Task: estimate the ML-r2SCAN meta-GGA result for InNY3 (Pm-3m).
Answer: interband ε2 (3 eV) 11

Task: estimate the ML-r2SCAN meta-GGA result for Ga5Mo (P-62m).
Answer: interband ε2 (3 eV) 30

Task: estimate the ML-r2SCAN meta-GGA result for Ag2CoLa6Ni (R-3).
Answer: interband ε2 (3 eV) 11

Q: What does ML-r2SCAN meta-GGA give for Cu5Hf2Pt (Pbam)?
A: The interband ε2 (3 eV) is 15.

Q: What does ML-r2SCAN meta-GGA give for Mn2Rh2S (R-3m)?
A: The interband ε2 (3 eV) is 15.

Task: estimate the ML-r2SCAN meta-GGA result for inverse perovskite NSm3Sn.
Answer: interband ε2 (3 eV) 13

Q: What does ML-r2SCAN meta-GGA give for AuBiTa (P-6m2)?
A: The interband ε2 (3 eV) is 18.

Task: estimate the ML-r2SCAN meta-GGA result for O4SeSn5 (C2/m).
Answer: interband ε2 (3 eV) 11